Values estimated by a neural network (not simulated directly):

ML-r²SCAN run on crystalline Al3PtN4/HfO2 (remark: a learned potential made the glass) finished: work per unit area to separate the interface without relaxation = 2.8 J/m²
ML-r²SCAN+rVV10 run on LaIr2Si2 (space group I4/mmm), (101) surface finished: specific surface energy = 2.1 J/m²